Learned estimates of DFT results for materials that may not exist (not simulated directly)

* Mo(110) on In2O3(0001) (corundum structure): ML-r2SCAN+rVV10 (remark: this method failed a lab check) separation work 1.9 J/m2
* Bi$_2$O$_3$ ($\bar{1}$01) covered by W (110): ML-r2SCAN+rVV10 (remark: this method failed a lab check) separation work 2.3 J/m2
* YSi (111) covered by Ni (001): ML-r2SCAN+rVV10 (remark: this method failed a lab check) separation work 3.6 J/m2
* NbB (010) covered by Pb (001): ML-r2SCAN+rVV10 (remark: this method failed a lab check) separation work 2.5 J/m2
* NiSi (011) covered by Pt$_3$Sn (111): ML-r2SCAN+rVV10 (remark: this method failed a lab check) separation work 3.2 J/m2
* corundum-type Al$_2$O$_3$ (11$\bar{2}$0) covered by Sc (0001): ML-r2SCAN+rVV10 (remark: this method failed a lab check) separation work 2.5 J/m2
* PtSi (111) covered by Au (111): ML-r2SCAN+rVV10 (remark: this method failed a lab check) separation work 2.3 J/m2
* Ti$_2$N (110) covered by Sb (0001): ML-r2SCAN+rVV10 (remark: this method failed a lab check) separation work 2.4 J/m2
* VN (001) covered by V (110): ML-r2SCAN+rVV10 (remark: this method failed a lab check) separation work 3.7 J/m2
* Mo-ended Mo$_3$Si (110) covered by In (101): ML-r2SCAN+rVV10 (remark: this method failed a lab check) separation work 2.9 J/m2
* rutile-type TiO$_2$ (100) covered by Mg (0001): ML-r2SCAN+rVV10 (remark: this method failed a lab check) separation work 1.3 J/m2
* LiNbO$_3$ (11$\bar{2}$0) covered by CuZn (110): ML-r2SCAN+rVV10 (remark: this method failed a lab check) separation work 0.8 J/m2
* Mo$_2$C (111) covered by Bi (0001): ML-r2SCAN+rVV10 (remark: this method failed a lab check) separation work 1.9 J/m2
* ZrN (110) covered by Pd (001): ML-r2SCAN+rVV10 (remark: this method failed a lab check) separation work 3.9 J/m2
* CuAu(101) on RhSi(001) (FeSi structure): ML-r2SCAN+rVV10 (remark: this method failed a lab check) separation work 2.5 J/m2
* Bi(0001) on MoB2(10−14) (rhombohedral MoB2 structure): ML-r2SCAN+rVV10 (remark: this method failed a lab check) separation work 1.2 J/m2